Estimates from a network trained on simulations (not simulated directly):

We ran ML-r2SCAN on Mn4Al2Fe11Cu2Ge2 [P1] and found that its ρ0λ product is 17.4 ×10⁻¹⁶ Ω m².
When Ni28 Si4 V3 W1 [P-1, #2] is calculated with ML-r2SCAN, the ρ0λ product is 23.8 ×10⁻¹⁶ Ω m².